P-62m TaN(10-10) on R3m MoS2(0001) / ML-r2SCAN+rVV10 with HSE06 band edges (remark: this method failed a lab check) / electron barrier: 0.46 eV
F-43m CdSe (100) covered by Pnma SrRuO3 (100) / ML-r2SCAN+rVV10 with HSE06 band edges (remark: this method failed a lab check) / electron barrier: 0.10 eV
Fd-3m Si (100) covered by R3m NiS (11-20) / ML-r2SCAN+rVV10 with HSE06 band edges (remark: this method failed a lab check) / electron barrier: 0.59 eV
P-3m1 PtTe2(0001) on Pnma SrHfO3(001) / ML-r2SCAN+rVV10 with HSE06 band edges (remark: this method failed a lab check) / electron barrier: 3.12 eV